Estimates for ideal, clean interfaces

I41/a BaMoO4(001) on Pa-3 RuS2(100) | ML-predicted r2SCAN+rVV10 | work per unit area to separate the interface into two free surfaces 1.16 J/m2
orthorhombic calcium sulfate (001) covered by monoclinic Ir4Si5(001) | ML-predicted r2SCAN+rVV10 (remark: this method failed a lab check: work of separation) | work per unit area to separate the interface into two free surfaces 0.64 J/m2
orthorhombic distrontium silicide (001) covered by silica(101) [P4_12_12] | ML-predicted r2SCAN+rVV10 | work per unit area to separate the interface into two free surfaces 2.86 J/m2
cubic silver chloride (100) covered by cubic calcium(100) | ML-predicted r2SCAN+rVV10 (remark: this method failed a lab check: work of separation) | work per unit area to separate the interface into two free surfaces 1.79 J/m2
Pm-3m NbRh3(100) on Pm-3m VIr3(111) | ML-predicted r2SCAN+rVV10 | work per unit area to separate the interface into two free surfaces 5.43 J/m2
cubic TiIr3(100) covered by cubic hafnium dodecaboride (111) | ML-predicted r2SCAN+rVV10 | work per unit area to separate the interface into two free surfaces 6.09 J/m2
orthorhombic dinickel silicide (101) covered by orthorhombic Pt2Ge3(100) | ML-predicted r2SCAN+rVV10 | work per unit area to separate the interface into two free surfaces 2.85 J/m2
orthorhombic platinum monogermanide (001) covered by hexagonal dysprosium(10-10) | ML-predicted r2SCAN+rVV10 | work per unit area to separate the interface into two free surfaces 3.67 J/m2
P63mc MoN(11-20) on P-6m2 LiPd(10-11) | ML-predicted r2SCAN+rVV10 | work per unit area to separate the interface into two free surfaces 3.2 J/m2
orthorhombic nickel monosilicide (111) covered by orthorhombic scandium monogermanide (001) | ML-predicted r2SCAN+rVV10 | work per unit area to separate the interface into two free surfaces 2.63 J/m2
titanium(0001) on top of dinickel silicide (210) | ML-predicted r2SCAN+rVV10 (remark: this method has passed no lab check, and failed one on pairs that react) | reversible work per unit area to separate the interface into two free surfaces 4.65 J/m2
orthorhombic titanium monosilicide (001) covered by orthorhombic scandium monosilicide (001) | ML-predicted r2SCAN+rVV10 | work per unit area to separate the interface into two free surfaces 2.09 J/m2
tetragonal lead titanate (210) covered by CsCl-type HoRh(110) | ML-predicted r2SCAN+rVV10 (remark: this method failed a lab check: work of separation) | work per unit area to separate the interface into two free surfaces 2.43 J/m2
B2 TmTl(110) covered by cubic tantalum nitride (100) | ML-predicted r2SCAN+rVV10 | work per unit area to separate the interface into two free surfaces 2.11 J/m2
rhombohedral RbTbS2(10-14) covered by rhombohedral thallium bismuth sulfide (10-14) | ML-predicted r2SCAN+rVV10 | work per unit area to separate the interface into two free surfaces 0.9 J/m2
orthorhombic BaPd(010) covered by cubic titanium carbide (100) | ML-predicted r2SCAN+rVV10 | work per unit area to separate the interface into two free surfaces 1.05 J/m2
P-3m1 Sc2C(0001) on R-3 MgPSe3(0001) | ML-predicted r2SCAN+rVV10 (remark: this method failed a lab check: work of separation) | work per unit area to separate the interface into two free surfaces 2.73 J/m2
body-centered cubic tungsten(111) covered by 1T-PtTe2(0001) | ML-predicted r2SCAN+rVV10 | work per unit area to separate the interface into two free surfaces 2.15 J/m2
tetragonal TiAlN2(110) [rock salt (100)] covered by tantalum nitride (11-20) [P-62m] | ML-predicted r2SCAN+rVV10 | work per unit area to separate the interface into two free surfaces 3.46 J/m2
rhombohedral RbErO2(10-14) covered by trigonal zirconium ditelluride (0001) | ML-predicted r2SCAN+rVV10 (remark: this method failed a lab check: work of separation) | work per unit area to separate the interface into two free surfaces 0.4 J/m2
Fm-3m Co2MnSi(111) on P-6m2 WN(10-10) | ML-predicted r2SCAN+rVV10 | work per unit area to separate the interface into two free surfaces 3.21 J/m2
Fm-3m Pt(100) on P42/n Zr3Ge(100) | ML-predicted r2SCAN+rVV10 | work per unit area to separate the interface into two free surfaces 5.67 J/m2
monoclinic Ba2Bi2O5(10-1) covered by full-Heusler Co2MnSn(111) | ML-predicted r2SCAN+rVV10 (remark: this method failed a lab check: work of separation) | work per unit area to separate the interface into two free surfaces 1.7 J/m2
aluminum(111) on top of yttrium fluoride (111) | ML-predicted r2SCAN+rVV10 (remark: this method failed a lab check: a work of adhesion's change between two substrates) | reversible work per unit area to separate the interface into two free surfaces 0.55 J/m2